These calculated values have been blurred a little, so none is exact.

We report the approximate DFT-r2SCAN E$_{rel}$ (substitutional, Ge atomic layer 2, main interface site = 0) for tin occupying Ge or Si lattice sites at the interface of germanium on (110)-oriented silicon (1.59×10¹⁴ per cm²) as 0.02 eV.
For O as an interstitial at the interface of Ge on Si0.25Ge0.75(001) (1.59×10¹⁴ per cm²) (remark: the alloy is an ordered stand-in), we find the approximate DFT-HSE06 energy change on moving from the main interface site to an interstitial site in the interior of Si$_{0.25}$Ge$_{0.75}$ to be 0.02 eV.
The approximate DFT-HSE06 data give the ΔE vs. main interface site (Si site, Si interior) for a substitutional Zn impurity (Ge or Si site) at the Si$_{0.75}$Ge$_{0.25}$-on-Si(110) interface (1.19×10¹⁴ per cm²) (remark: the alloy is an ordered stand-in) as about 0.26 eV.
For B replacing Al or Ga at the interface of Al$_{0.5}$Ga$_{0.5}$As grown on GaAs(001) (1.56×10¹⁴ per cm²), the relative energy (Ga site in bulk-like GaAs vs. main interface site) expected from approximate DFT-r2SCAN is about 0.04 eV.
With the approximate DFT-HSE06 functional, the relative energy (Ge site in the 3rd Ge atomic layer vs. main interface site) for B in place of Ge or Si at the interface of Si0.5Ge0.5 on Ge(001) (1.55×10¹⁴ per cm²) (remark: the alloy is an ordered stand-in) works out to about 0.1 eV.
For B replacing Al or Ga at the interface of AlN grown on GaN(0001) (2.85×10¹⁴ per cm²), approximate DFT-r2SCAN gives the relative energy (Ga site in bulk-like GaN vs. main interface site) as about 0.00 eV.
The approximate DFT-r2SCAN impurity energy on the P sublattice in the fourth atomic plane of InP, referenced to the principal interfacial site for S replacing As or P at the interface of In$_{0.5}$Ga$_{0.5}$As grown on InP(001) (1.43×10¹⁴ per cm²) is about 0.0 eV.
The approximate DFT-r2SCAN relative energy (Ge site in bulk-like Si$_{0.5}$Ge$_{0.5}$ vs. main interface site) for Zn in place of Ge or Si at the interface of Si0.5Ge0.5 on Si(110) (1.19×10¹⁴ per cm²) (remark: the alloy is an ordered stand-in) is -0.06 eV.
